Machine-learning estimates, not calculations

## cubic BAs (F-43m), one N atom in place of a host As atom in the first coordination shell of a single O interstitial
surrogate HSE06 results
binding energy (positive if they attract) (N_As(-1) + O_i(0) → N_As–O_i(-1)): 1.01 eV

## rutile TiO2, -6 state of vacancy-assisted Be on Ti sites (with V_Ti)
ML-estimated r2SCAN results
diffusion barrier: 1.46 eV

## HfZrO4 (Pc), Sr on the Hf sublattice as a nearest neighbour of the Li interstitial, an ordered alloy
ML-estimated HSE06 results
remark: shallow levels aren't counted
transition level below conduction band (+2/+1): 5.03 eV

## rock-salt MgO, one Al atom in place of a host Mg atom next to the In-on-Mg substitution
estimated HSE06 results
binding energy (positive if they attract) (between neutral defects): 0.43 eV

## cubic GaAs, O on As's site next to interstitial Cr
surrogate HSE06 results
binding energy, neutral complex from neutral partners: 1.25 eV

## monoclinic ZrO2, Ca on Zr's site next to S on O's site
ML-predicted HSE06 results
binding energy evaluated at the host's own trapped hole's level: 1.68 eV

## polar orthorhombic HfO2, 1NN complex of a single Cd atom replacing Hf with Sc on the Hf sublattice
ML-estimated HSE06 results
remark: shallow levels aren't counted
transition level above valence band (-1/-3): 1.49 eV

## β-Ga2O3, La replacing a Ga atom paired with interstitial Li
surrogate HSE06 results
neutral complex dissociation energy: 0.14 eV